Formula & Functional & Remark & Electron barrier height [eV] \\
\hline
Yb(111)/HfS$_{2}$(0001) & ML-r²SCAN+rVV10 with HSE06 band edges & this method failed a lab check & 0.26 \\
I4/mmm SrGa4(112) on P-4m2 AlGaP2(100) [zincblende (110)] & ML-r²SCAN+rVV10 with HSE06 band edges & this method failed a lab check & 1.10 \\
Ti$_{3}$Al(20$\bar{2}$1)/Zn$_{3}$Mo$_{2}$O$_{9}$(001) & ML-r²SCAN+rVV10 with HSE06 band edges & this method failed a lab check & 0.99 \\
cubic NbN(100)/BaZnOS(010) & ML-r²SCAN+rVV10 with HSE06 band edges & this method failed a lab check & 0.29 \\
RuO$_{2}$(110)/ScPtSb(110) & ML-r²SCAN+rVV10 with HSE06 band edges & this method failed a lab check & 0.96 \\
P63/mmc NbSe2(0001) on P42/mmc PtS(101) & ML-r²SCAN+rVV10 with HSE06 band edges & this method failed a lab check & 1.01 \\
Co$_{2}$MnSi(110)/KAlF$_{4}$(001) & ML-r²SCAN+rVV10 with HSE06 band edges & this method failed a lab check & 5.51 \\
Fm-3m Co2FeAl(111) on F-43m BAs(110) & ML-r²SCAN+rVV10 with HSE06 band edges & this method failed a lab check & 1.32 \\